Estimates from a network trained on simulations for real and hypothetical materials (not simulated directly)

Task: estimate the ML-HSE06+SOC result for the junction between Ga0.5625Al0.4375As and AlP0.375As0.625, pseudomorphic on AlP0.75Sb0.25(001).
Answer: predicted energy gap of Al0.4375Ga0.5625As 1.92 eV

Task: estimate the ML-r2SCAN result for Ca3Zr8N6 (Cmce).
Answer: 11 component of the elastic stiffness tensor in Voigt notation 238 GPa

Q: What does ML-r2SCAN give for orthorhombic V-Ir compound V13Ir3 (No. 38)?
A: The reflectance at 450 nm is 57.8 %.

Q: What does ML-r2SCAN give for orthorhombic Hf6Al5As3Au10 (No. 55)?
A: The 400–700 nm absorption cross section per volume of a sphere in water in the small-particle limit is 13.7 μm²/μm³.

Task: estimate the ML-r2SCAN+rVV10 result for Y5Sb3Se (P63/mcm).
Answer: 13 component of the elastic stiffness tensor in Voigt notation 39 GPa

Task: estimate the ML-r2SCAN result for Sr2CoIO6 (P21/c).
Answer: largest local moment 2.53 Bohr magnetons

Q: What does ML-r2SCAN give for monoclinic strontium cadmium lead sulfide Sr3Cd2PbS6 (No. 4)?
A: The maximum e_31,f of a clamped film is 0.37 C m⁻².

Q: What does ML-r2SCAN give for cubic Sc-Pd-Fe compound ScPd2Fe (No. 225)?
A: The longitudinal elastic wave velocity (v_l) is 4.61 km s⁻¹.